ML-r²SCANh gives C18H8B2N4S4 (space group #2) (remark: without LO-TO splitting) a highest-frequency Γ mode without LO–TO splitting of 3078 cm⁻¹.
ML-r²SCAN+rVV10 gives Cs4Be3Zn6Fe3Se14 (space group #33) (remark: without LO-TO splitting) a highest-frequency Γ mode without LO–TO splitting of 525 cm⁻¹.
ML-r²SCAN+U predicts that NiVAsO6 (space group #102) (remark: without LO-TO splitting) has a highest-frequency Γ mode without LO–TO splitting of 826 cm⁻¹.
ML-DFT-r2SCAN gives Be2PrSbO6 (space group #148) (remark: without LO-TO splitting) a highest-frequency Γ mode without LO–TO splitting of 920 cm⁻¹.
ML-DFT-r2SCAN predicts that In3ScN4 (space group #13) (remark: without LO-TO splitting) has a highest-frequency Γ mode without LO–TO splitting of 593 cm⁻¹.
ML-r²SCAN+U gives Ba2MgO4 (space group #14) (remark: without LO-TO splitting) a highest-frequency Γ mode without LO–TO splitting of 820 cm⁻¹.
ML-DFT-r2SCAN gives Li3Y3W2O12 (space group #230) (remark: without LO-TO splitting) a highest-frequency Γ mode without LO–TO splitting of 849 cm⁻¹.
ML-r²SCAN+rVV10 gives Cs2CdSe2 (space group #65) (remark: without LO-TO splitting) a highest-frequency Γ mode without LO–TO splitting of 236 cm⁻¹.
ML-r²SCAN+rVV10 gives Ac2YScSe6 (space group #146) (remark: without LO-TO splitting) a highest-frequency Γ mode without LO–TO splitting of 244 cm⁻¹.
ML-r²SCAN+U predicts that CuFeGaGeO6 (space group #8) (remark: without LO-TO splitting) has a highest-frequency Γ mode without LO–TO splitting of 751 cm⁻¹.
ML-DFT-r2SCAN gives Cd3SeS2 (space group Fdd2) (remark: without LO-TO splitting) a highest-frequency Γ mode without LO–TO splitting of 286 cm⁻¹.
ML-DFT-r2SCAN gives Zr5Se8 (space group #12) (remark: without LO-TO splitting) a highest-frequency Γ mode without LO–TO splitting of 266 cm⁻¹.
ML-DFT-r2SCAN predicts that Y2Zr2CoRe2Si3C (space group #115) (remark: without LO-TO splitting) has a highest-frequency Γ mode without LO–TO splitting of 666 cm⁻¹.
ML-DFT-r2SCAN gives CsUO2(NO3)3 (cesium uranyl trinitrate) (space group #55) (remark: without LO-TO splitting) a highest-frequency Γ mode without LO–TO splitting of 1642 cm⁻¹.
ML-DFT-r2SCAN gives BaAgP (space group #194) (remark: without LO-TO splitting) a highest-frequency Γ mode without LO–TO splitting of 217 cm⁻¹.
ML-r²SCAN+U predicts that ZnTaVO6 (space group #102) (remark: without LO-TO splitting) has a highest-frequency Γ mode without LO–TO splitting of 859 cm⁻¹.
ML-DFT-r2SCAN predicts that CsPo8N8F7 (space group P3m1) (remark: without LO-TO splitting) has a highest-frequency Γ mode without LO–TO splitting of 899 cm⁻¹.
ML-r²SCAN+rVV10 predicts that MgP2 (space group #92) (remark: without LO-TO splitting) has a highest-frequency Γ mode without LO–TO splitting of 474 cm⁻¹.
ML-DFT-r2SCAN predicts that LiAlSn2O6·H2O (space group P1) (remark: without LO-TO splitting) has a highest-frequency Γ mode without LO–TO splitting of 3370 cm⁻¹.
ML-DFT-r2SCAN gives Ca2InAlO5 (space group #36) (remark: without LO-TO splitting) a highest-frequency Γ mode without LO–TO splitting of 783 cm⁻¹.
ML-r²SCAN+rVV10 predicts that Hg3AsSe4I (space group #186) (remark: without LO-TO splitting) has a highest-frequency Γ mode without LO–TO splitting of 269 cm⁻¹.
ML-r²SCAN+rVV10 predicts that C8H8ClN3O5Ru (space group #2) (remark: without LO-TO splitting) has a highest-frequency Γ mode without LO–TO splitting of 3438 cm⁻¹.
ML-DFT-r2SCAN gives Zr3Ta2Ru5 (space group #166) (remark: without LO-TO splitting) a highest-frequency Γ mode without LO–TO splitting of 227 cm⁻¹.
ML-r²SCAN+rVV10 predicts that RbYSn7I18 (space group #115) (remark: without LO-TO splitting) has a highest-frequency Γ mode without LO–TO splitting of 153 cm⁻¹.
ML-r²SCAN+rVV10 predicts that Cs2PaSI5 (space group #107) (remark: without LO-TO splitting) has a highest-frequency Γ mode without LO–TO splitting of 300 cm⁻¹.
ML-DFT-r2SCAN gives Rb3AuIn4 (space group #59) (remark: without LO-TO splitting) a highest-frequency Γ mode without LO–TO splitting of 162 cm⁻¹.
ML-DFT-r2SCAN predicts that PbSnF6 (space group #2) (remark: without LO-TO splitting) has a highest-frequency Γ mode without LO–TO splitting of 576 cm⁻¹.
ML-r²SCAN+rVV10 gives HoBiTe3 (space group #160) (remark: without LO-TO splitting) a highest-frequency Γ mode without LO–TO splitting of 158 cm⁻¹.
ML-DFT-r2SCAN gives Rb3Tl2InO6 (space group #166) (remark: without LO-TO splitting) a highest-frequency Γ mode without LO–TO splitting of 482 cm⁻¹.
ML-DFT-r2SCAN predicts that CuSi3AgO7 (space group #36) (remark: without LO-TO splitting) has a highest-frequency Γ mode without LO–TO splitting of 1180 cm⁻¹.
ML-DFT-r2SCAN predicts that ZnCuSi4PdAu4 (space group #59) (remark: without LO-TO splitting) has a highest-frequency Γ mode without LO–TO splitting of 359 cm⁻¹.
ML-r²SCAN+rVV10 gives CaSc2Te4 (space group P2/m) (remark: without LO-TO splitting) a highest-frequency Γ mode without LO–TO splitting of 254 cm⁻¹.